| compound | symmetry | functional | result |
|---|---|---|---|
| C$_{12}$H$_{19}$N$_{3}$O$_{5}$ | Cc, No. 9 | ML-r2SCAN+rVV10 | electron effective mass 10.2 m_e |
| ZrF$_{4}$ | Fdd2, No. 43 | ML-DFT (r2SCAN) | effective mass of holes 7.8 m_e |